ML-HSEsol gives AgGaSe<sub>2</sub> (silver gallium selenide) (I-42d, no. 122) a clamped-ion dielectric permittivity ε(∞) of 7.01.
ML-r2SCAN predicts that BaBi2O(AlO3)2 (Cmc21) has a shear elastic modulus of 29.8 GPa.
ML-r2SCAN+rVV10 predicts that a film of cubic Na<sub>2</sub>O(111) on orthorhombic TiSi(001) (remark: this method failed a lab check) has an ideal work of separation (W<sub>sep</sub>) of 1.15 J m⁻².
ML-r2SCAN+rVV10 with HSE06 band edges predicts that a cubic ScAl<sub>3</sub>(100)/cubic CaS(100) stack, coincidence cell 2 (remark: this method failed a lab check) has a Φ<sub>Bn</sub> of 0.66 eV.
ML-r2SCAN predicts that HgCdTeSe (R3m, no. 160) has a predicted energy band gap of 0.00 eV.
ML-r2SCAN predicts that the Sr_Nb–Nb_Sr double antisite in Sr<sub>8</sub>Hf<sub>2</sub>Nb<sub>14</sub>O<sub>47</sub> (strontium hafnium niobium oxide) (Pm, no. 6) (charge: 0) has an E<sub>f</sub> (close antisite pair) of 3.10 eV.
ML-r2SCAN predicts that Ni7Hg4Bi2 (P3m1) has a bulk modulus K of 74 GPa.
ML-r2SCAN predicts that Sb2Pd2Pt9 (P63/mmc) has a shear elastic modulus of 43.4 GPa.
ML-r2SCAN with hybrid band edges predicts that amorphous Lu<sub>0.7</sub>Al<sub>0.3</sub>O<sub>1.5</sub> on top of GaSb (remark: a learned potential made the glass; this method failed a lab check) has a conduction band offset (CBO, Lu<sub>0.7</sub>Al<sub>0.3</sub>O<sub>1.5</sub> minus GaSb) of 2.34 eV.
ML-r2SCAN+rVV10 gives amorphous C66Zr15N13H6 at 2.509 g/cm³ (remark: a learned potential made the glass) an elastic modulus of 252 GPa.
ML-r2SCAN predicts that Sr<sub>2</sub>PoO<sub>4</sub> (I4/mmm, no. 139) has a hole effective mass m<sub>p</sub>* of 0.222 m₀.
an ML model of the study of a defect (r2SCAN, against HSE06's band edges, with one trapped carrier's self-interaction removed) gives Nd on Sr's site in Sr2SnO4 (I4/mmm) (remark: further charges may be stable) a formation energy of the defect with the Fermi level at mid-gap, under growth conditions that favour it of -0.60 eV.
ML-r2SCAN+rVV10 with HSE06 band edges predicts that a hexagonal MoC(10-10)/hexagonal NiSi<sub>2</sub>(10-10) stack (remark: this method failed a lab check) has a Φ<sub>Bn</sub> of 0.65 eV.
ML-r2SCAN gives Ca<sub>2</sub>Hg<sub>2</sub>ZrPt<sub>3</sub>O<sub>12</sub> (P2<sub>1</sub>/c, no. 14) a bulk modulus K of 171 GPa.
ML-r2SCAN, quasi-harmonic to first order predicts that Hg<sub>2</sub>Sb<sub>2</sub>O<sub>7</sub> (Ima2, no. 46) has an average linear CTE at 300 K (r2SCAN) of 5.8 10⁻⁶/K.
ML-r2SCAN+rVV10 with HSE06 band edges predicts that antisite indium on the sodium sublattice in NaIn<sub>3</sub>P<sub>2</sub>Te<sub>2</sub> (P-4m2, no. 115) (growth conditions most conducive to defect formation) (remark: further charges may be stable) has a midgap formation energy of 0.11 eV.
ML-r2SCAN+rVV10 predicts that CH<sub>10</sub>AlFN<sub>2</sub>O<sub>6</sub>P<sub>2</sub> (Cmcm, no. 63) (remark: without LO-TO splitting) has a top zone-centre optical mode of 3342 cm-1.
ML-PBEsol predicts that the Ba-La-Zn compound Ba<sub>3</sub>LaZn<sub>2</sub> (P4mm, no. 99) has a formation energy per atom of -0.11 eV/atom.
an ML model of a learned potential predicts that amorphous Si77Y13Ta10 oxide has a mass density ρ<sub>m</sub> of 3.04 g/cm³.
ML-r2SCAN gives the Ta-Re-Os compound TaReOs (I4mm, no. 107) a free-carrier plasma frequency of 5.31 eV.
ML-r2SCAN+rVV10 with HSE06 band edges predicts that cubic NaCl(100) grown on TbSF(001) [P4/nmm], coincidence cell 2 (remark: 4f levels left out) has a valence band offset (NaCl relative to TbSF) of -1.63 eV.
ML-r2SCAN with HSE06's shift gives amorphous As48In18Se34 (remark: a learned potential made the glass; this method failed a lab check) a predicted band gap energy by the Tauc method of 1.01 eV.
ML-r2SCAN with HSE06 band edges predicts that antisite calcium on the niobium sublattice in Ca<sub>2</sub>NbN<sub>3</sub> (calcium niobium nitride) (C2/c, no. 15) (growth conditions most conducive to defect formation) (remark: further charges may be stable) has a midgap formation energy of 2.37 eV.
ML-r2SCAN predicts that LaH2 on AlAs(001) has a specific interfacial energy of -0.53 J m⁻².